Machine-learning estimates, not calculations

formula & method & remark & work of separation [J/m²] \\
\hline
P63/mcm Ta5N6 (0001)/P63/mmc InSe (0001) & ML-estimated r2SCAN+rVV10 & this method failed a lab check: work of separation & 1.42 \\